# Approximate values from a learned model for known or invented materials

Compound & Symmetry & Case & Functional & Remark & Result \\
\hline
orthorhombic Zn$_{2}$VN$_{3}$ & Cmc2$_{1}$ & Sb$_\text{Zn}$ center & an ML model of the study of a defect (r2SCAN, against HSE06's band edges) & further charges may be stable & ΔE$_{f}$ of the defect at midgap under optimal growth conditions for its formation 1.6 eV \\
tetragonal B$_{4}$As$_{3}$P & I$\bar{4}$2m & H$_\text{i}$ center & an ML model of the study of a defect (r2SCAN, against HSE06's band edges) & further charges may be stable & ΔE$_{f}$ of the defect at midgap under optimal growth conditions for its formation 3.1 eV \\
cubic RuSi$_{64}$ & P$\bar{4}$3m & Al$_\text{Si}$ center, under the most favorable growth conditions for the defect & ML-r2SCAN with HSE06 band edges & further charges may be stable & defect formation enthalpy with the Fermi energy at midgap 0.7 eV \\
MgIn2SnAs4 & I-42m & Se on As's site, in the growth that favours it most & ML-r2SCAN+rVV10 with HSE06 band edges & further charges may be stable & defect formation enthalpy with the Fermi energy at midgap 0.5 eV \\